Neural-network predictions for materials that may not exist (not simulated directly)

Compound  Space group  System  Theory  Remark  Result
CuZn(110) on Zr-ended orthorhombic perovskite-structured SrZrO3(101)  -  -  ML-r2SCAN+rVV10  this method failed a lab check  interfacial cleavage energy 1.1 J m-2
monoclinic Nb4Th2SbN4  No. 6  -  ML-r²SCAN  -  heat of formation -1.2 eV atom⁻¹
(0 1 0) orthorhombic AlSi2Bi surface  No. 59  -  ML-r2SCAN+rVV10  -  γ_surf 0.4 J m-2
amorphous Si46Nb42Co12 oxide  -  -  ML-r2SCAN+rVV10  a learned potential made the glass  per-atom formation energy -2.8 eV atom⁻¹
VH2(111) (Fm-3m)/Cu2CdGeTe4(001) (I-42m) junction  -  -  ML-r2SCAN+rVV10  this method failed a lab check  work of separation (WoS) 0.7 J m-2
tetragonal GaCa3SbO7  No. 107  -  ML-r2SCAN+U  without LO-TO splitting  maximum zone-center phonon frequency (no LO-TO splitting) 804 cm-1
GaAl2As3  Cc  Si on Al's site  ML-DD-RSH-CAM  further charges may be stable  transition level ε(+/0) measured from the VBM 2.2 eV
a-Ga2O3-B2O3-SnO2 (24.8 mol% B2O3 and 9.5 mol% SnO2, balance Ga2O3)  -  -  ML-r2SCAN+rVV10  a learned potential made the glass  ρ 4.6 g/cm^3
hexagonal SnLu2N  No. 194  -  ML-PBEsol  -  predicted energy band gap 0.0 eV
tetragonal SrB2C2  No. 140  strontium interstitial (Sr_i)  ML-HSE06  further charges may be stable  transition level ε(+/0) measured from the VBM 0.9 eV
LaRu2(100) (Fd-3m) contact on Si2CN4(100) (Aea2)  -  -  ML-r2SCAN+rVV10 with HSE06 band edges  this method failed a lab check  n-type barrier height 2.8 eV
orthorhombic GaCd2PN4  No. 31  antisite gallium on the nitrogen sublattice (GaN)  ML-HSE06  further charges may be stable  transition level ε(+/0) measured from the VBM 1.7 eV
amorphous Mo49Al30Ca21 oxynitride with 61% N  -  -  ML-r2SCAN+rVV10  a learned potential made the glass  ρ 4.6 g/cm^3
SrSe4O4  I41/amd  -  ML-r²SCAN  -  hole effective mass m_p* 3 m0
TiH20C21N6O5  P-1  -  ML-r2SCAN+rVV10  -  hole effective mass m_p* 9 m0
Re(0001) on orthorhombic perovskite-structured LaInO3(100)  -  -  ML-r2SCAN+rVV10 with HSE06 band edges  -  n-type barrier height 1.2 eV